Machine-learning estimates, not calculations

Crystal & Symmetry & Case & Functional & Remark & Result \\
\hline
orthorhombic hafnia & Pca2$_1$, No. 29 & C$_{\mathrm{i}}$-Lu$_{\mathrm{Hf}}$ complex & ML-predicted HSE06 & shallow levels aren't counted & transition level ε(-3/-1) measured from the VBM 3.94 eV \\
3C-silicon carbide & - & Se$_{\mathrm{Si}}$-Cl$_{\mathrm{C}}$ complex & ML-predicted HSE06 & shallow levels aren't counted & transition level ε(0/+1) measured from the VBM 2.1 eV \\
rutile SnO2 & P42/mnm & Be on Sn's site next to interstitial F & estimated HSE06 & shallow levels aren't counted & transition level ε(-1/0) measured from the VBM 1.14 eV \\
2H-molybdenum disulphide & - & H$_{\mathrm{i}}$-Fe$_{\mathrm{Mo}}$ complex & estimated HSE06 & shallow levels aren't counted & transition level ε(-1/0) measured from the VBM 1.22 eV \\